Q: What does ML-r2SCAN meta-GGA give for amorphous Zr35B24Co41 (remark: a learned potential made the glass)?
A: The ρ is 7.3 g cm⁻³.

Q: What does ML-r2SCAN+rVV10 give for amorphous Nb76Mo24 oxide (remark: a learned potential made the glass)?
A: The ρ is 4.2 g cm⁻³.